Within ML-DFT (r2SCAN), CsKAg₂Li₁₂Si₄O₁₆ (I4/m) is found to have an electronic contribution to the dielectric constant from r2SCAN of 2.94.

Within ML-r2SCAN with HSE06 band edges, an O atom occupying a Te lattice site in CoGeTe (Pbca) (growth conditions most conducive to defect formation) (remark: further charges may be stable) is found to have a ΔHf (EF = E_VBM + Eg/2) of 3.07 eV.

the 1L HfSe₂/Cd(0001) interface was studied in ML-r2SCAN+rVV10 with HSE06 band edges (remark: this method failed a lab check), where its φBn equals 0.18 eV.

Within ML-hybrid DFT (HSE06), SrCu₂SnSeS₃ (P1) is found to have an ε_inf of 6.22.

CuGa2 on AlGaN2(000-1) was studied in ML-r2SCAN with HSE06 band edges (remark: this method failed a lab check), where its φBn equals 1.63 eV.

sodalite (Na₄Al₃Si₃O₁₂Cl) was studied in ML-DFT (r2SCAN), where its electron band mass equals 0.50 m_e.

Within ML-r2SCANh, Na₂Ta₂OSF₈ (P4/n) is found to have a formation energy from the elements of -3.18 eV per atom.

Within ML-DFT (r2SCAN), AgAlSiS4 (I-4) (remark: without LO-TO splitting) is found to have a highest phonon wavenumber at q = 0 (without LO–TO splitting) of 534 cm⁻¹.

A Sn monovacancy in ThSnP₂O₇ (P1̄) (growth conditions most conducive to defect formation) was studied in ML-r2SCAN with HSE06 band edges (remark: further charges may be stable), where its ΔHf (EF = E_VBM + Eg/2) equals 0.36 eV.

Within ML-r2SCAN with hybrid band edges, a-Si₀.₆Zr₀.₄O₂ on a GaAs substrate (remark: a learned potential made the glass; this method failed a lab check) is found to have a conduction band offset (insulator relative to the semiconductor) of 2.75 eV.

Within ML-r2SCAN+rVV10, amorphous In95Ni5 oxide (remark: a learned potential made the glass) is found to have a formation energy per atom of -1.77 eV per atom.

Fd-3m LiGa(110) on Fm-3m CaO(100) was studied in ML-r2SCAN+rVV10 with HSE06 band edges (remark: this method failed a lab check), where its φBn equals 2.23 eV.

Within ML-r2SCAN with HSE06 band edges, LaPt2 on diamond(110) (remark: this method failed a lab check) is found to have a φBn of 4.01 eV.

Within ML-DFT (r2SCAN), a largely disordered CaCd/a-Al₂O₃ stack, interfacial oxygen 7 nm⁻² (remark: a learned potential made the glass) is found to have an unrelaxed Wad of 2.77 J m⁻².

A neutral C monovacancy in TlC₃H₂S (P1̄) (in the carbon-rich limit) was studied in ML-DFT (r2SCAN), where its defect formation energy equals 1.28 eV.

Within ML-DFT (r2SCAN), a dilute Pt dopant in Nb (niobium) is found to have a ΔH_sol (elemental solute reference) of -1.91 eV.